Formula & Space group & Functional & Birefringence \\
\hline
K4 Np1 O5 & P6$_{3}$/m & ML-r2SCAN and HSE06 & 0.074 \\
Mg2HgZnSe4 & P4mm & ML-r2SCAN and r2SCAN+rVV10 & 0.060 \\